Machine-learning estimates for real and hypothetical materials:

We ran ML-r²SCAN on Be₄ZnTe₅ (space group P2₁) and found that its high-frequency dielectric constant ε∞ (r2SCAN) is 6.99. We ran ML-r²SCAN with HSE06 band edges on V_Te in β-Mo₂BaTeO₉ (in the growth regime where the defect forms most readily) (remark: further charges may be stable) and found that its midgap formation energy is 4.40 eV. We ran ML-r²SCAN on Tm and Y on each other's sites in Tm₂Y (space group I4/mmm) (charge: 0) and found that its ΔE for site exchange of a nearby atom pair is 0.15 eV. When the SnPtSb₂(103) surface (space group Immm) is calculated with ML-r²SCAN+rVV10, the work function Φ is 4.54 eV. We ran ML-r²SCAN+rVV10 on LiGaPo2 (space group I-42d) and found that its predicted band gap is 1.01 eV. We ran ML-r²SCAN on TlNi₇Sb₂ (space group I4/mmm) and found that its predicted band gap is 0.00 eV. When InGaAs (In content 62.5%)/GaAsSb (Sb content 18.75%) on GaAs(001) is calculated with ML-HSE06+SOC (remark: this method failed a lab check), the conduction-band edge of GaAs₀.₈₁₂₅Sb₀.₁₈₇₅ above that of In₀.₆₂₅Ga₀.₃₇₅As is 0.46 eV. We ran ML-r²SCAN+rVV10 on KPrS₂(10-11) on an AlGaN₂(010) [wurtzite (10-10)] substrate (remark: this method failed a lab check) and found that its ideal work of separation is 0.80 J/m². We ran ML-r²SCAN on Pd₁₀Ag₃Tc₃Zn₈Sc₈ (space group P4/mmm) and found that its unscreened plasma frequency is 3.25 eV. When (SnO₂)₀.₆₁₁(SiO₂)₀.₂₅₃(Ga₂O₃)₀.₀₅₃(ZrO₂)₀.₀₈₄ glass is calculated with ML-r²SCAN (remark: a learned potential made the glass), the static k value is 11.9. We ran ML-DD-RSH-CAM on S on P's site in Cu4SiP8 (space group I41/a) (remark: further charges may be stable) and found that its E(+/0) - E_VBM is 1.36 eV. We ran ML-r²SCAN on the ZrNi₂Si₂/In₂AsP(001) metal-semiconductor junction and found that its interface energy per unit area is 0.72 J/m².